Neural-network predictions for possibly hypothetical materials (not simulated directly)

Calculations on the (001) face of HoMoCu [Amm2, orthorhombic] with an ML model of the study of adsorption in HSE06 (starting from r²SCAN's structures) yield an adsorption energy of HCOO by HSE06 of -3.61 eV.
Calculations on the (001) surface of TaRh2Te6 [C2/m] with ML-RPBE yield an adsorption energy of O by RPBE of 1.34 eV.
With ML-r2SCAN, we obtain for the (10-12) face of ZrTiAl [P63/mmc, hexagonal] an adsorption energy of CO by r2SCAN of -3.19 eV.
Calculations on the (11-1) face of Sc2Nb4Al3C3 [C2/c, monoclinic] with an ML model of the study of adsorption in HSE06 (starting from r²SCAN's structures) yield an adsorption energy of N by HSE06 of -2.24 eV.
Calculations on the (110) face of V5As4 [I4/m, tetragonal] with an ML model of the study of adsorption in HSE06+D4 (starting from r²SCAN's structures) yield an adsorption energy of O by HSE06+D4 of -0.30 eV.
Calculations on the (0001) face of KPd6Te2 [P-3, trigonal] with ML-RPBE yield an adsorption energy of O by RPBE of 1.55 eV.
With ML-RPBE, we obtain for the (10-17) surface of Ag6Au12Sb [R-3] an adsorption energy of CH3 by RPBE of 1.20 eV.
Calculations on the (001) face of Mg2RhIn [P4/mmm, tetragonal] with ML-RPBE yield an adsorption energy of C by RPBE of 3.38 eV.